Surrogate-model predictions

Formula, Symmetry, Case, Functional, Remark, Result
cuprite cuprous oxide, -, "vanadium hopping between interstitial positions, q=+5", ML-r2SCAN meta-GGA, -, migration barrier 1.19 eV
cubic yttrium oxide, -, strontium substituting for yttrium neighboring a vacant yttrium site, surrogate HSE06 hybrid DFT, -, binding energy E_b for neutral defects (positive means attraction) 1.27 eV
w-aluminum nitride, -, carbon substituting for nitrogen neighboring manganese substituting for aluminum, estimated HSE06 hybrid DFT, shallow levels aren't counted, (5+/+) thermodynamic transition level above the valence band edge 0.09 eV
hexagonal lanthanum oxide, P-3m1, beryllium substituting for lanthanum neighboring nickel substituting for lanthanum, ML-predicted HSE06 hybrid DFT, shallow levels aren't counted, (2−/3−) thermodynamic transition level above the valence band edge 4.19 eV
β-gallium oxide, -, "hydrogen hopping between interstitial positions, q=-1", ML-r2SCAN meta-GGA, -, migration barrier 1 eV
zinc blende gallium arsenide, F-43m, fluorine substituting for arsenic neighboring silicon substituting for gallium, ML-predicted HSE06 hybrid DFT, shallow levels aren't counted, (+/−) thermodynamic transition level below the conduction band edge 0.39 eV
zinc blende boron nitride, -, "chromium hopping between interstitial positions, q=+1", ML-predicted r2SCAN meta-GGA, -, migration barrier 2.15 eV
cubic indium oxide, -, lanthanum substituting for indium neighboring tin substituting for indium, ML-predicted HSE06 hybrid DFT, shallow levels aren't counted, (2+/+) thermodynamic transition level above the valence band edge 0.14 eV
zinc blende cadmium telluride, -, "iodine–vacancy pair moving on the tellurium sublattice, q=+3", surrogate HSE06 hybrid DFT, -, migration barrier 1.26 eV
rutile germanium dioxide, -, "indium hopping between interstitial positions, q=+1", surrogate r2SCAN meta-GGA, -, migration barrier 0.67 eV
4H-silicon carbide, -, "bismuth–vacancy pair moving on the carbon sublattice, q=+1", ML-predicted HSE06 hybrid DFT, -, migration barrier 6.56 eV
diamond cubic Si, Fd-3m, interstitial C next to interstitial Ni, estimated HSE06 hybrid DFT, shallow levels aren't counted, (0/−) thermodynamic transition level below the conduction band edge 0.16 eV
zinc blende boron arsenide, -, "germanium hopping between interstitial positions, q=-2", surrogate HSE06 hybrid DFT, -, migration barrier 1.69 eV
monoclinic hafnium oxide, -, phosphorus substituting for hafnium neighboring an interstitial sodium atom, estimated HSE06 hybrid DFT, shallow levels aren't counted, (0/2−) thermodynamic transition level above the valence band edge 4.64 eV
fluorite-type calcium fluoride, -, "sulfur hopping between interstitial positions, q=+2", estimated HSE06 hybrid DFT, -, migration barrier 1.4 eV
wurtzite zinc oxide, P6_3mc, arsenic substituting for oxygen neighboring carbon substituting for oxygen, ML-HSE06 hybrid DFT, -, binding energy E_b for (As_{O}–C_{O})^{+} formed from As_{O}^{+} + C_{O}^{0} (positive means attraction) 1.99 eV
rhombohedral lanthanum aluminate, -, "tantalum hopping between interstitial positions, q=+5", ML-HSE06 hybrid DFT, -, migration barrier 3.77 eV
monoclinic zirconia, P2_1/c, barium substituting for zirconium neighboring sulfur substituting for oxygen, ML-estimated HSE06 hybrid DFT, shallow levels aren't counted, (4+/2+) thermodynamic transition level above the valence band edge 1.66 eV
cubic zinc selenide, -, fluorine substituting for selenium neighboring an interstitial iron atom, ML-estimated HSE06 hybrid DFT, -, binding energy E_b for (F_{Se}–Fe_{i})^{3+} formed from F_{Se}^{+} + Fe_{i}^{2+} (positive means attraction) -0.45 eV
Al2O3, R-3c, "Cu migration by the vacancy mechanism, corundum, on Al's site, paired with a vacancy of Al, charge -5", ML-estimated r2SCAN meta-GGA, -, migration barrier 2.19 eV
2H-molybdenum disulfide, P6_3/mmc, rhenium substituting for molybdenum neighboring an interstitial oxygen atom, ML-predicted HSE06 hybrid DFT, shallow levels aren't counted, (+/0) thermodynamic transition level below the conduction band edge 0.4 eV
wurtzite beryllium oxide, -, indium substituting for beryllium neighboring lithium substituting for beryllium, ML-estimated HSE06 hybrid DFT, shallow levels aren't counted, (0/2−) thermodynamic transition level above the valence band edge 7.86 eV
zinc blende SiGe, F-43m, "platinum substituting for silicon neighboring an interstitial fluorine atom, ordered mixed crystal", ML-HSE06 hybrid DFT, -, binding energy E_b for (Pt_{Si}–F_{i})^{+} formed from Pt_{Si}^{0} + F_{i}^{+} (positive means attraction) 0.49 eV
zinc blende ZnTe, -, "magnesium hopping between interstitial positions, q=+2", ML-estimated r2SCAN meta-GGA, -, migration barrier 0.75 eV